Rough figures, taken from calculations and perturbed at random

| Compound | Space group | Case | Method | Remark | Result |
|---|---|---|---|---|---|
| InGaZnO4 | No. 10 | Si–vacancy defect pair (SiGa–VGa), ordered arrangement of the alloy atoms | approximate HSE06 | the host may rearrange around Si_Ga–v_Ga(+1); Si_Ga–v_Ga can rearrange into a lower defect; the host may rearrange around v_Ga(0); v_Ga can rearrange into a lower defect | binding energy Eb (Fermi level at the valence band maximum, positive means attraction) 0.48 eV |
| ordered Hf0.5Zr0.5O2 | No. 7 | La–W defect pair (LaHf–WHf), ordered arrangement of the alloy atoms | approximate HSE06 | the host may rearrange around La_Hf(+2) | binding energy Eb (Fermi level at the host's own trapped hole's level, positive means attraction) -0.04 eV |
| alpha-Al2O3 | R-3c | Ca on Al's site next to Cl on O's site | approximate HSE06 | - | binding energy Eb ((Ca_Al-Cl_O)^• from Ca_Al^× + Cl_O^•, positive means attraction) 0.71 eV |
| HfO2 | No. 29 | Al–Mg defect pair (AlHf–MgHf) | approximate HSE06 | the host may rearrange around Al_Hf–Mg_Hf(0); the host may rearrange around Mg_Hf(0) | binding energy Eb ((Al_Hf-Mg_Hf)^× from Al_Hf^× + Mg_Hf^×, positive means attraction) 1.22 eV |
| m-ZrO2 | - | Hf–Hf defect pair (HfZr–HfZr) | approximate HSE06 | - | binding energy Eb ((Hf_Zr-Hf_Zr)^× from Hf_Zr^× + Hf_Zr^×, positive means attraction) -0.41 eV |
| c-Si | - | B–C defect pair (B_Si–C_i) | approximate HSE06 | - | binding energy Eb ((B_Si-C_i)^× from B_Si′ + C_i^•, positive means attraction) 1.53 eV |
| HfSiO4 | No. 141 | Si–vacancy defect pair (SiHf–VHf) | approximate HSE06 | the host may rearrange around Si_Hf–v_Hf(+1); the host may rearrange around v_Hf(+1) | binding energy Eb ((Si_Hf-V_Hf)^• from Si_Hf^× + V_Hf^•, positive means attraction) 1.78 eV |
| A-type La2O3 | - | N–H defect pair (N_O–H_i) | approximate HSE06 | - | binding energy Eb ((N_O-H_i)′′ from N_O′ + H_i′, positive means attraction) -0.49 eV |
| cubic diamond (C) | - | Mg–H defect pair (Mg_C–H_i) | approximate HSE06 | - | binding energy Eb (neutral defects, positive means attraction) 3.43 eV |
| tungstenite (WS2) | No. 194 | Mo–H defect pair (Mo_W–H_i) | approximate HSE06 | - | binding energy Eb ((Mo_W-H_i)^× from Mo_W^× + H_i^×, positive means attraction) 0.18 eV |
| rhombohedral LaAlO3 | No. 167 | N–N defect pair (NO–NO) | approximate HSE06 | - | binding energy Eb ((N_O-N_O)^• from N_O^× + N_O^•, positive means attraction) 2.08 eV |
| 4H-SiC | P63mc | Ge on Si's site next to a vacancy of C | approximate HSE06 | - | binding energy Eb ((Ge_Si-V_C)′′ from Ge_Si^× + V_C′′, positive means attraction) 0.86 eV |